Machine-learning estimates, not calculations

Compound	Method	Remark	Result
NiSi(001) grown on Hf3Te2(001)	surrogate r2SCAN+rVV10	-	ideal work of separation (W_sep) 0.7 J/m²
TiAl(101)/TaC(110) interface	surrogate r2SCAN+rVV10	this method has passed no lab check, and failed one on pairs that react	separation work 4.4 J/m²